Machine-learning estimates, not calculations

[surrogate r2SCAN+rVV10] Y2C (0001) [R-3m] on WTe2 (001) [Pmn2_1]: W_sep = 2.05 J/m^2
[surrogate r2SCAN+rVV10] LaCu2 (10-11) [P6/mmm] on ZnAl2Se4 (100) [I-4] (remark: this method failed a lab check: work of separation): W_sep = 1.01 J/m^2
[surrogate r2SCAN+rVV10] PtGe2 (101) [Pnnm] on InAs (110) [F-43m] (remark: this method failed a lab check: work of separation): W_sep = 1.24 J/m^2
[surrogate r2SCAN+rVV10] Ti2AlC (0001) [P6_3/mmc] on V2MoO8 (010) [Cmm2] (remark: this method failed a lab check: work of separation): W_sep = 5.11 J/m^2
[surrogate r2SCAN+rVV10] HfMo2 (110) [Fd-3m] on Mo2B (101) [I4/mcm]: W_sep = 6.01 J/m^2
[surrogate r2SCAN+rVV10] Fd-3m LuRh2(100) on 4H SiC(11-20) (remark: this method failed a lab check: work of separation): W_sep = 3.36 J/m^2
[surrogate r2SCAN+rVV10] BaAg5 (10-10) [P6/mmm] on Mo2B (101) [I4/mcm]: W_sep = 2.57 J/m^2
[surrogate r2SCAN+rVV10] SrHg (100) [Pm-3m] on LiPd (10-11) [P-6m2]: W_sep = 1.69 J/m^2
[surrogate r2SCAN+rVV10] Sc (0001)/TaN (110) (rock salt structure) interface (remark: this method has passed no lab check, and failed one on pairs that react): W_sep = 4.18 J/m^2
[surrogate r2SCAN+rVV10] Cu2SnTe3 (121) [Imm2] on GdScO3 (110) [Pnma] (remark: this method failed a lab check: work of separation): W_sep = 0.76 J/m^2
[surrogate r2SCAN+rVV10] Pt3Te4 (0001) [R-3m] on LaNbO4 (22-1) [C2/c] (remark: this method failed a lab check: work of separation): W_sep = 0.47 J/m^2
[surrogate r2SCAN+rVV10] Ti6O (0001) [P-31c] on YOF (0001) [R-3m] (remark: this method failed a lab check: work of separation): W_sep = 1.09 J/m^2
[surrogate r2SCAN+rVV10] Pm-3m TmAu(110) on I4/mmm HfH2(101): W_sep = 2.04 J/m^2
[surrogate r2SCAN+rVV10] RuAl (110)/YB-terminated YB2 (11−21) (aluminium diboride type) interface (remark: this method has passed no lab check, and failed one on pairs that react): W_sep = 3.85 J/m^2
[surrogate r2SCAN+rVV10] V (110)/AlF3 (01−12) (rhombohedral trifluoride type) interface (remark: this method failed a lab check: a work of adhesion's change between two substrates): W_sep = 1 J/m^2
[surrogate r2SCAN+rVV10] LaTe (100) [Fm-3m] on LaOF (001) [P4/nmm] (remark: this method failed a lab check: work of separation): W_sep = 1.04 J/m^2